Estimated by a model fitted to DFT

Within surrogate r²SCAN+rVV10, a film of Fe$_{4}$N(111) (Pm$\bar{3}$m) on BaI$_{2}$(001) (Pnma) (remark: this method failed a lab check: work of separation) is found to have a work of separation of 0.82 J m⁻².

Within surrogate r²SCAN+rVV10, a film of AlTi$_{4}$N$_{3}$(0001) (P6$_{3}$/mmc) on NbN(10$\bar{1}$0) (P$\bar{6}$m2) is found to have a work of separation of 4.87 J m⁻².

I41md NbAs(001) on Pm-3m LaPb3(100) was studied in surrogate r²SCAN+rVV10, where its work of separation equals 2.86 J m⁻².

a film of VB(001) (Cmcm) on VB$_{2}$(10$\bar{1}$2) (P6/mmm) was studied in surrogate r²SCAN+rVV10, where its work of separation equals 4.38 J m⁻².

Within surrogate r²SCAN+rVV10, a film of LiAlSi(110) (F$\bar{4}$3m) on TiO$_{2}$(110) (P4$_{2}$/mnm) is found to have a work of separation of 1.23 J m⁻².

a film of NbPd$_{3}$(112) (I4/mmm) on Ta$_{4}$AlC$_{3}$(0001) (P6$_{3}$/mmc) was studied in surrogate r²SCAN+rVV10, where its work of separation equals 4.55 J m⁻².

Ti(0001) bonded to Y-ended YB$_{2}$(11$\bar{2}$1) was studied in surrogate r²SCAN+rVV10 (remark: this method has passed no lab check, and failed one on pairs that react), where its work of separation equals 2.62 J m⁻².

a film of Nb$_{3}$Si$_{2}$(110) (P4/mbm) on ZrNi$_{3}$(10$\bar{1}$0) (P6$_{3}$/mmc) was studied in surrogate r²SCAN+rVV10, where its work of separation equals 4.74 J m⁻².

Within surrogate r²SCAN+rVV10, a film of Sc$_{2}$C(01$\bar{1}$1) (P$\bar{3}$m1) on Ru$_{2}$Si(001) (Pnma) is found to have a work of separation of 3.49 J m⁻².

a film of Ba$_{3}$P$_{2}$O$_{8}$(0001) (R$\bar{3}$m) on Zn$_{2}$V$_{2}$O$_{7}$(110) (C2/m) was studied in surrogate r²SCAN+rVV10, where its work of separation equals 0.39 J m⁻².

a film of SrMg(110) (Pm$\bar{3}$m) on Zn$_{2}$SnO$_{4}$(001) (Imma) [spinel (100)] was studied in surrogate r²SCAN+rVV10 (remark: this method failed a lab check: work of separation), where its work of separation equals 2.54 J m⁻².

Within surrogate r²SCAN+rVV10, a film of Cd(0001) (P6$_{3}$/mmc) on Bi$_{2}$Ru$_{2}$O$_{7}$(110) (Fd$\bar{3}$m) is found to have a work of separation of 1.14 J m⁻².